Estimates, from a fitted model

Columns: ML-estimated bandgap [electron-volts]; ML-estimated shear modulus [GPa]; ML-estimated formation enthalpy [eV/atom]
Cs2In3AgSe6: 1.79 11.1 -0.9
KSi$_{2}$Sb$_{3}$: 0.87 13.6 -0.16
Eu$_{2}$GeS$_{2}$Se$_{2}$: 1.89 20.9 -1.6
MgSeO3: 5.43 58 -1.9
Na$_{6}$MnSe$_{0.6}$Te$_{3.4}$O$_{16}$: 2.77 33.5 -1.7
LaAg$_{3}$P$_{2}$S$_{8}$: 2.66 16.2 -0.72
KSb$_{5}$Te$_{8}$: 0.44 15.7 -0.24
Mg$_{2}$Ge$_{0.45}$Si$_{0.55}$: 0.75 47.4 -0.30
La3Mo(IO2)3: 2.49 25.1 -2.8
hexagonal Al$_{0.75}$In$_{0.25}$As (#186): 2.10 37.0 -0.53
Ga4S5: 2.76 21.7 -1.0
CuIn$_{2}$Se$_{3.9}$Te$_{0.1}$: 1.04 18.2 -0.54
SmCd2OF5: 5.33 33.2 -3.0
Zn$_{0.43}$Mn$_{0.57}$SiN$_{2}$: 3.72 99 -1.0
SmMo$_{3}$Pb$_{2}$O$_{8}$: 0.95 56 -2.1
AlS: 2.64 21.3 -1.2
LuV$_{2}$BiO$_{8}$: 2.59 43.0 -2.5
monoclinic GeH$_{3}$I (#14): 4.54 4.74 -0.05
Ce$_{0.85}$La$_{0.15}$As$_{2}$: 0.54 42.9 -1.2
Cs$_{2}$CaSe$_{0.4}$S$_{1.6}$H$_{4}$O$_{2}$: 3.73 9.8 -1.4
SnS1.9Se0.1: 2.06 21.2 -0.52
tetragonal Ag$_{3}$SbS$_{4}$ (#121): 1.42 12.2 -0.18
La$_{0.44}$Bi$_{1.56}$S$_{3}$: 0.90 24.1 -0.76
LaGePO: 1.09 33.9 -1.9
SrScAgS3: 2.31 33.6 -1.8
Cs3Sb1.75Bi0.25Cl9 (P321): 2.85 7.1 -1.6
Sr$_{3}$AlO$_{3}$As$_{0.98}$P$_{0.02}$: 2.37 46.9 -2.7
Ta$_{10.3}$V$_{0.7}$Cu$_{2}$O$_{30}$: 2.51 77 -2.8
Ti$_{0.9}$Al$_{0.1}$O$_{2}$: 3.27 84 -3.3
CoMn$_{3}$O$_{4}$: 3.18 54 -1.8
CaZnSeO: 3.46 31.2 -2.0
Al$_{2}$BaSe$_{4}$: 4.19 18.7 -1.6